These calculated values have been blurred a little, so none is exact

Compound, Space group, Case, Method, Remark, Result
Al2O3, C2/m, "Cu migration by the interstitial mechanism, θ-phase, charge +1", approximate r2SCAN, -, E_mig along [0 1 0] 0.23 eV
GaN, -, "cobalt diffusing interstitially, q = +2, unpaired electrons: 3", approximate HSE06, -, migration energy in the (0 0 1) plane 0.95 eV
BAs, F-43m, "silicon–vacancy pair moving on the boron sublattice, zinc-blende, q = -2", approximate r2SCAN, -, three-dimensional migration energy 3.29 eV
InP, -, "antimony diffusing interstitially, q = +1", approximate r2SCAN, -, three-dimensional migration energy 1.46 eV
Ge, -, "molybdenum diffusing interstitially, q = 0", approximate r2SCAN, "At the highest saddle the closed shell isn't the lowest electronic state; If the spin changes on the way, to 2 unpaired electrons, the barrier in r2SCAN in the smaller cell could be as low as 0.80 eV; If the spin changes on the way, to 4 unpaired electrons, the barrier in r2SCAN could be as low as 0.80 eV; If the spin changes on the way, to 4 unpaired electrons, the barrier in HSE06 could be as low as 0.87 eV", three-dimensional migration energy 1.44 eV
ZnS, F-43m, "germanium diffusing interstitially, zinc-blende, q = +2", approximate HSE06, "The lowest form's or the saddle's largest moves, in the smaller cell and then in HSE06, add up to over 0.8 Å, so HSE06's value is less sure", three-dimensional migration energy 0.35 eV